Machine-learning estimates, not calculations

At the surrogate r2SCAN+rVV10 level, cubic InSb(111)A/trigonal CaMg₂Sb₂(0001) shows a work of separation of 0.9 J/m2.